Properties predicted by machine learning for known or invented materials (not calculations)

ML-r²SCAN gives a neutral O vacancy in C7H7N5O3 [P-1] a M_tot(with vacancy) − M_tot(pristine) of 0.00 μ_B. ML-r²SCAN predicts that a neutral Zn vacancy in Sr2Mo7ZnP3 [I-4m2] has a M_tot(with vacancy) − M_tot(pristine) of 0.00 μ_B. ML-r2SCAN+U gives the point defect v(O)⁰ in GaCoO3 [C2/c, monoclinic] a M_tot(with vacancy) − M_tot(pristine) of 0.00 μ_B. ML-r²SCAN gives the point defect v(Ga)⁰ in Ni2Ir4GaSi5 [Pmc2_1, orthorhombic] a M_tot(with vacancy) − M_tot(pristine) of 0.00 μ_B. ML-r²SCAN gives a neutral O vacancy in LaCu3Al2Zr2O12 [Pn-3] a M_tot(with vacancy) − M_tot(pristine) of -0.05 μ_B. ML-r²SCAN gives the point defect v(Fe)⁰ in Y3Fe6Sn5 [Immm, orthorhombic] a M_tot(with vacancy) − M_tot(pristine) of 2.42 μ_B. ML-r²SCAN predicts that the point defect v(O)⁰ in ZnRu2O6 [P321, trigonal] has a M_tot(with vacancy) − M_tot(pristine) of 0.06 μ_B. ML-r²SCAN gives a neutral Pd vacancy in NbPdGe [Pnma] a M_tot(with vacancy) − M_tot(pristine) of 0.00 μ_B. ML-r²SCAN gives a neutral Al vacancy in Co3Al2Si4 [Cmcm] a M_tot(with vacancy) − M_tot(pristine) of 0.00 μ_B. ML-HSE predicts that the point defect v(S)⁰ in P2Te2S11 [C2/c, monoclinic] has a M_tot(with vacancy) − M_tot(pristine) of 0.00 μ_B. ML-r2SCAN+rVV10 gives the point defect v(Se)⁰ in YCdPSe [P6_3mc, hexagonal] a M_tot(with vacancy) − M_tot(pristine) of 0.00 μ_B. ML-r²SCAN gives the point defect v(Se)⁰ in CsAc(SeO4)2 [P-3, trigonal] a M_tot(with vacancy) − M_tot(pristine) of 0.02 μ_B.